Output of a DFT surrogate.

Within ML-DFT-LDA, SrZn₃Mn₂ (space group Cmcm) is found to have a volume of 17 Å³/atom.
Within ML-r2SCAN meta-GGA, Ti₂Ni₃PdIn₂ (space group P3m1) is found to have a volume of 15 Å³/atom.
C15H9BrClN2Si3Re (space group P-1) was studied in ML-r²SCAN+rVV10, where its volume equals 13 Å³/atom.
Cu₃CdBeO₅ (space group P4₂mc) was studied in ML-HSE06 hybrid DFT, where its volume equals 11 Å³/atom.